Estimated by a model fitted to DFT

orthorhombic Nb2C (100) grown on tetragonal Ni2B (101) was studied in ML-predicted r²SCAN+rVV10, where its separation work equals 4.31 J/m^2.
Within ML-predicted r²SCAN+rVV10, orthorhombic V6Si5 (110) grown on orthorhombic Pd3B (001) is found to have a separation work of 3.58 J/m^2.